Values estimated by a neural network for real and hypothetical materials (not first-principles results):

With ML-r2SCAN+rVV10 with HSE06 band edges, we obtain for SrHfO3(010) [Pnma]/BAs(110) [F-43m] a valence band step from BAs to SrHfO3 of -2.76 eV.
Calculations on oxygen-site nitrogen (NO) in NdYSn2O7 in No. 227 with ML-DFT-HSE06 (remark: further charges may be stable; 4f levels left out) yield a transition level ε(0/-1) measured from the VBM of 2.08 eV.
Calculations on Cu2ScGaS4 in No. 82 (absolute temperature 300 K) with ML-DFT-r2SCAN yield a monoisotopic lattice thermal conductivity of 3.22 W/mK.
Calculations on Zn3Be4O7 in No. 173 with ML-DFT-r2SCAN (remark: without LO-TO splitting) yield a highest Γ-point phonon frequency of 860 cm-1.
With ML-r2SCAN+rVV10, we obtain for amorphous Al41Hf32Si27 oxide (remark: a learned potential made the glass) a density (d) of 5.12 g/cm^3.
With ML-G0W0 with spin-orbit coupling, we obtain for RhAlO3 in Pnma an estimated E_gap of 3.05 eV.
Calculations on the (210) surface of Sr2Ti3Cu4O12 in No. 127 with ML-r2SCAN+U yield a VBM depth below vacuum of 5.42 eV.
Calculations on I-42m Cu2CdSnS4(001) on Pna21 CdP2(010) with ML-r2SCAN+rVV10 with HSE06 band edges yield a valence band step from CdP2 to Cu2CdSnS4 of -0.38 eV.